Learned estimates of DFT results for materials that may not exist (not first-principles results)

[ML-r²SCAN with HSE06 band edges] RhBi2 on AlGaAs2(110) (remark: this method failed a lab check): n-type barrier height = 0.98 eV
[ML-r²SCAN with HSE06 band edges] YPb2 on Si(111), with segregated Li (remark: this method failed a lab check): n-type barrier height = 0.32 eV
[ML-r²SCAN with HSE06 band edges] TaNi2Ga contact on SiGe (001) (remark: this method failed a lab check): n-type barrier height = 0.63 eV
[ML-r²SCAN with HSE06 band edges] BeAu on Si(111) (remark: this method failed a lab check): n-type barrier height = 0.70 eV